Properties predicted by machine learning for real and hypothetical materials (not simulated directly).

Within ML-HSE06+SOC, In0.625Ga0.375As0.375P0.625/Ga0.125In0.875P grown on InP(110) (remark: this method failed a lab check) is found to have a hole barrier from the first layer into the second of 0.22 eV.
In0.8125Ga0.1875As/In0.4375Al0.5625As0.75P0.25 on InP(001) was studied in ML-HSE06+SOC (remark: this method failed a lab check), where its hole barrier from the first layer into the second equals 0.42 eV.